Formula	Functional	Remark	Separation energy per unit area [J/m²]
NiOsTe4 (2L)	ML-r2SCAN+rVV10	this method failed a lab check	0.61